Formula, Theory, Interfacial distance [Å]
TiAl-terminated Ti3AlC (111) covered by In (101), ML-r2SCAN+rVV10, 2.36